ML estimates for possibly hypothetical materials:

At the ML-r2SCAN meta-GGA level, Os3Co4Ga [I4/mmm] shows an interband contribution to ε_2 at 2 eV of 35.1.
At the ML-r2SCAN meta-GGA level, UAu3 [Pm-3m] shows a 400–700 nm absorption cross section per volume of a sphere in water in the small-particle limit of 21.7 μm²/μm³.
According to ML-r2SCAN meta-GGA, Cr3GaPd9Rh3 [P4/mmm] has an interband contribution to ε_2 at 0.75 eV of 71.
At the ML-r2SCAN meta-GGA level, SrAu4Ga12 [Im-3] shows a N(E_F) with SOC of 0.310 per eV per atom.
At the ML-r2SCAN meta-GGA level, C6H9NO5S [P21] shows an E_bind of the hole polaron of 265 meV.
According to ML-r2SCAN meta-GGA, Y3Al3AgGa2 [P-62m] has a minimum unscreened plasma frequency of 2.83 eV.
At the ML-r2SCAN meta-GGA level, La2TiGa [P21/m] shows a Poisson's ratio (μ) of 0.289.
According to ML-r2SCAN meta-GGA, Mg2Zn15CdIr6 [Pmm2] has a L* value of 75.7.
At the ML-r2SCAN+rVV10 level, NiSb2S6 [C2] shows a density of states effective mass of holes of 2.61 m₀.
At the ML-r2SCAN meta-GGA level, NaAl18Si7RuPt3 [P-62m] shows a max. plasma freq. of 4.60 eV.
According to ML-r2SCAN meta-GGA, TiCo2Ir [P4/mmm] has a D(E_F) of 0.68 per eV per atom.
According to ML-r2SCAN+rVV10 with HSE06 band edges, cubic CsBr(110) covered by fcc Cu(111) (remark: this method failed a lab check) has a Φ_Bp of 3.10 eV.
At the ML-r2SCAN meta-GGA level, KNdO2 [R-3m] (300 K) shows a median speed of heat-carrying phonons of 2.74 km s⁻¹.
According to ML-r2SCAN meta-GGA, Sc2Ti2GaP24Rh4 [C2/c] has an average sound velocity of 4.68 km s⁻¹.
At the ML-r2SCAN meta-GGA level, Rb2NaAlSb2 [Ibam] shows a Debye temperature Θ_D based on the mean phonon frequency ⟨ω⟩ of 229 K.
According to ML-r2SCAN meta-GGA, YbMo4Au2 [I4/mmm] has a mean ε2 over 800–2500 nm (interband only, no Drude term) of 45.6.
According to ML-r2SCAN meta-GGA, Ba2GeO4 [P21/m] has a phonon free energy F_ph(100 K) of 49.6 meV/atom.
At the ML-r2SCAN meta-GGA level, BiInCrO6 [P-31c] shows an electron effective mass along [001] of 1.86 m₀.
According to ML-r2SCAN meta-GGA, Hf2SnC [P63/mmc] has a θ_Debye of 362 K.
At the ML-r2SCAN meta-GGA level, ordered In1.75Ga0.25O3 [C2/c] shows a phonon free energy F_ph(200 K) of 50.8 meV/atom.
According to ML-r2SCAN meta-GGA, MgPd4 [I4/m] has an interband contribution to ε_2 at 2 eV of 22.5.
According to ML-DFT (PBEsol), CsCd4SbTe3O16 [P-1] has a density ρ of 6.18 g cm⁻³.
At the ML-r2SCAN meta-GGA level, P4ON6 [Pnnm] shows an average energy of the polar longitudinal-optic modes of 112.0 meV.
At the ML-r2SCAN meta-GGA level, CoGaN2 [I-42d] shows a phonon free energy F_ph(298 K) of 49 meV/atom.